Properties predicted by machine learning for real and hypothetical materials (not first-principles results):

P-6m2 molybdenum monocarbide (11-20)/Pm-3m ruthenium aluminide (110) interface, fit 2 by ML-r2SCAN+rVV10 -> junction contact potential -0.51 eV
Na3AlSe3 (P2_1/c) by ML-r2SCAN+rVV10 and r2SCAN -> elastic stiffness C66 11.1 GPa
TeBeO4 (Cc) by ML-r2SCAN+rVV10 -> Young's modulus 158 GPa
SrLaNi4Ru2 (P-6m2) by ML-DFT-r2SCAN -> universal elastic anisotropy (AU) 3.1
CaZn3CuB (P6/mmm) by ML-DFT-r2SCAN -> minimum plasma frequency 4.49 eV
Ba2Ge4Te3Se7 (Ima2) by ML-r2SCAN+rVV10 -> VB1–VB2 splitting 0.025 eV
Sc3Mg3IrFe2 (P-62m) by ML-DFT-r2SCAN -> ρλ along the worst axis 26.7 ×10⁻¹⁶ Ω m²
Cu3(PtO3)F3 (P-1) by ML-DFT-r2SCAN -> density of states effective mass of holes 6.9 mₑ
Hg3TeO6 (R3) by ML-DFT-r2SCAN -> m* of holes parallel to the (001) plane 1.97 mₑ
NdNbSeS3 (P2/c) by ML-r2SCAN+rVV10 -> Young's modulus 52 GPa
CaZn4Cu3Ni10 (P4/mmm) by ML-DFT-r2SCAN -> width of the hyperbolic frequency range 0.000 eV
Pd5Bi2P2 (C2/m) by ML-DFT-r2SCAN -> lowest bulk plasmon energy 15.4 eV